Crystal & Symmetry & Method & Elastic constant (C44) [GPa] \\
\hline
Nb$_3$PAs & No. 63 & ML-r²SCAN & 91.5 \\
Ba$_4$SbAsO & No. 63 & ML-r²SCAN+rVV10 & 18.9 \\
La$_2$Rh$_3$PdSi$_4$ & No. 115 & ML-r²SCAN & 72.7 \\
La$_2$Sc$_3$In$_7$HgPb & No. 42 & ML-r²SCAN & 33.2 \\
Cu$_2$ZnGeTe$_2$S$_2$ & No. 42 & ML-r²SCAN & 39.5 \\
Ba$_2$MnV$_4$Ag$_8$Se$_{15}$ & No. 2 & ML-r²SCAN+rVV10 & 12.4 \\
LiErSn & No. 189 & ML-r²SCAN & 54.8 \\
HgFe$_2$Al$_5$ & No. 71 & ML-r²SCAN & 45.4 \\
Zr2YRu3 & R-3m & ML-r²SCAN & 53.4 \\
Tl2SiTe3 & P-1 & ML-r²SCAN+rVV10 & 8.1 \\
V$_{11}$Ni & No. 71 & ML-r²SCAN & 43.9 \\
manganese metastannate (MnSnO$_3$) & No. 148 & ML-r²SCAN+rVV10 & 43.4 \\